Output of a DFT surrogate for materials that may not exist (not first-principles results)

* In0.5625Al0.1875Ga0.25As0.4375P0.5625/In0.125Al0.875As0.1875Sb0.8125 on In0.875Al0.125As(001): ML-HSE06 + SOC (remark: this method failed a lab check) electron barrier from the first layer into the second 0.79 eV
* Fm-3m CoSi2 (111)/I4/mmm K2HgO2 (110) interface, lattice match 3: ML-r²SCAN+rVV10 (remark: this method failed a lab check) work of separation 1.41 J/m²
* a-Ta-Ca-Al-O (cation ratio Ta:Ca:Al = 48:29:23): ML-r²SCAN (remark: a learned potential made the glass) static dielectric constant 14.2
* orthorhombic K1 Li3 Nb4 Ni4 O16 (space group Cmcm): ML-r²SCAN+U hole mass 5.8 m_e
* triclinic Al6 O16 W3 (space group P-1): ML-PBEsol+U (remark: without LO-TO splitting) highest zone-center phonon 887 cm-1
* amorphous Sr90Al6La4 oxide: ML-r²SCAN with HSE06's shift (remark: a learned potential made the glass; this method failed a lab check) predicted Tauc gap 3.81 eV
* amorphous aluminum-hydrogen (67 at.% Al and 33 at.% H, mass density 1.882 g cm⁻³): ML-r²SCAN+rVV10 (remark: a learned potential made the glass) formation energy 0.00 eV/atom
* orthorhombic Ag1 Rb1 Te4 (space group P2_12_12_1), (001) surface plane: ML-r²SCAN+rVV10 ionization potential 4.19 eV
* monoclinic Ga2 Pt1 S6 Si1 (space group C2/c): ML-r²SCAN+rVV10 shear modulus 22.7 GPa
* bilayer Ni2AsS2: ML-r²SCAN+rVV10 (remark: this method failed a lab check) work of separation 0.454 J/m²
* rhombohedral Bi2 Mg1 O4 (space group R-3), (0001) surface plane: ML-r²SCAN+rVV10 ionization potential 4.75 eV
* amorphous Hf0.7Tb0.3O1.85 on GaP: ML-r²SCAN with hybrid band edges (remark: a learned potential made the glass; this method failed a lab check; 4f levels left out) electron barrier 1.48 eV
* tetragonal Ba3 Br1 In1 Se4 (space group I4/mcm), Mg replacing In (MgIn): ML-r²SCAN+rVV10 with HSE06 band edges (remark: further charges may be stable) transition level above valence band (0/-1) 0.63 eV
* HfW2O8 (space group P213): ML-r²SCANh electronic permittivity 3.21
* rhombohedral H1 Na1 Se1 Zn1 (space group R-3m), Zn-site vacancy (VZn): ML-r²SCAN with HSE06 band edges (remark: further charges may be stable) transition level above valence band (0/-1) 0.83 eV
* hexagonal P4 Si3 (space group P6_3/m), P-site vacancy (VP): ML-r²SCAN with HSE06 band edges (remark: further charges may be stable) transition level above valence band (+1/0) 0.53 eV
* tetragonal Cd4 Hf3 (space group I4/mmm), (001) surface plane: ML-r²SCAN adsorption energy of F by r2SCAN -0.94 eV
* crystalline SbRu in contact with HfO2: ML-r²SCAN (remark: a learned potential made the glass; this method failed a lab check) effective work function 4.72 eV
* interface of GaAsSb (81.25% Sb) with GaAsSb (93.75% Sb), (001) orientation, at the in-plane lattice constant of GaAs: ML-HSE06 + SOC (remark: this method failed a lab check) hole barrier from the first layer into the second -0.11 eV
* Y2TiO2N2 (space group R3m), (11-23) surface, from the bulk band edges: ML-r²SCAN ionization potential 4.32 eV
* Pb3Zn3V2TeO14 (space group P321): ML-r²SCAN hole mass 3.7 m_e
* amorphous germanium-arsenic-tellurium-selenium (45 at.% Ge, 12 at.% As, 21 at.% Te and 22 at.% Se): ML-r²SCAN+D3 (remark: a learned potential made the glass) formation energy 0.01 eV/atom
* rhombohedral Ag5 Ga1 Se4 Te1 Zn2 (space group R-3), (0001) surface plane: ML-RPBE adsorption energy of H by RPBE 0.76 eV
* Zr3Cu4Si2 deposited on GaSb (110): ML-r²SCAN with HSE06 band edges (remark: this method failed a lab check) electron barrier 0.26 eV
* Sn deposited on H-terminated diamond (001): ML-r²SCAN with HSE06 band edges (remark: this method failed a lab check) electron barrier 4.91 eV
* tetragonal Mn1 Rh1 Sn1 Ti1 (space group I-4m2): ML-r²SCAN plasma frequency 2.41 eV
* monoclinic Ba3 F3 N1 (space group P2_1/m), As replacing N (AsN): ML-HSE06 (remark: further charges may be stable) transition level above valence band (0/-1) 2.25 eV
* monoclinic Mn3 O16 Pt3 Sn2 (space group Cm): ML-r²SCAN+U formation energy -1.37 eV/atom
* ScNi2Ga deposited on Ge (110): ML-r²SCAN interface energy 0.10 J/m²
* tetragonal Hf2 In4 Mg1 Nb1 Y2 (space group P4/n), (110) surface plane: ML-r²SCAN work function 3.70 eV
* bilayer TaCoTe2: ML-r²SCAN+rVV10 (remark: this method failed a lab check) work of separation 0.372 J/m²
* orthorhombic Mn1 Rh2 Zr3 (space group Cmmm): ML-r²SCAN plasma frequency 4.20 eV